Surrogate-model predictions for real and hypothetical materials.

We ran ML-r2SCAN with hybrid band edges on SiGe covered by a-Hf<sub>0.6</sub>Zn<sub>0.4</sub>Se<sub>1.6</sub> (remark: a learned potential made the glass; this method failed a lab check) and found that its CBO (insulator relative to the semiconductor) is 1.20 eV.
When ML MoSe<sub>2</sub> covered by a-CaMgO<sub>2</sub> is calculated with ML-r2SCAN with hybrid band edges (remark: a learned potential made the glass; this method failed a lab check), the CBO (insulator relative to the semiconductor) is 2.81 eV.
We ran ML-r2SCAN with hybrid band edges on 4H-SiC covered by a-Al<sub>0.5</sub>Y<sub>0.5</sub>O<sub>0.91</sub>N<sub>0.39</sub> (remark: a learned potential made the glass; this method failed a lab check) and found that its CBO (insulator relative to the semiconductor) is 0.32 eV.
When ML MoS<sub>2</sub> covered by a-Al<sub>0.9</sub>Zn<sub>0.1</sub>O<sub>1.45</sub> is calculated with ML-r2SCAN with hybrid band edges (remark: a learned potential made the glass; this method failed a lab check), the CBO (insulator relative to the semiconductor) is 2.05 eV.
When ML WSe<sub>2</sub> covered by a-B<sub>0.6</sub>Ta<sub>0.4</sub>O<sub>1.9</sub> is calculated with ML-r2SCAN with hybrid band edges (remark: a learned potential made the glass; this method failed a lab check), the CBO (insulator relative to the semiconductor) is 0.61 eV.
When GaN covered by a-Zr<sub>0.6</sub>B<sub>0.4</sub>O<sub>1.31</sub>N<sub>0.33</sub> is calculated with ML-r2SCAN with hybrid band edges (remark: a learned potential made the glass; this method failed a lab check), the CBO (insulator relative to the semiconductor) is 1.55 eV.
We ran ML-r2SCAN with hybrid band edges on amorphous Ta0.9Nb0.1Se2.14N0.24 on monolayer WSe2 (remark: a learned potential made the glass; this method failed a lab check) and found that its CBO (insulator relative to the semiconductor) is 0.38 eV.
When ML WS<sub>2</sub> covered by a-HfO<sub>1.22</sub>P<sub>0.52</sub> is calculated with ML-r2SCAN with hybrid band edges (remark: a learned potential made the glass; this method failed a lab check), the CBO (insulator relative to the semiconductor) is 1.31 eV.
When GaN covered by a-Sm<sub>0.9</sub>Al<sub>0.1</sub>O<sub>1.09</sub>N<sub>0.27</sub> is calculated with ML-r2SCAN with hybrid band edges (remark: a learned potential made the glass; this method failed a lab check; 4f levels left out), the CBO (insulator relative to the semiconductor) is 1.02 eV.
We ran ML-r2SCAN with hybrid band edges on 4H-SiC covered by a-TmO<sub>1.09</sub>N<sub>0.27</sub> (remark: a learned potential made the glass; this method failed a lab check; 4f levels left out) and found that its CBO (insulator relative to the semiconductor) is -0.17 eV.
We ran ML-r2SCAN with hybrid band edges on amorphous Ta0.6Tb0.4O2.1 on 4H-SiC (remark: a learned potential made the glass; this method failed a lab check; 4f levels left out) and found that its CBO (insulator relative to the semiconductor) is 0.31 eV.
We ran ML-r2SCAN with hybrid band edges on 4H-SiC covered by a-La<sub>0.8</sub>Ga<sub>0.2</sub>O<sub>1.5</sub> (remark: a learned potential made the glass; this method failed a lab check) and found that its CBO (insulator relative to the semiconductor) is 0.21 eV.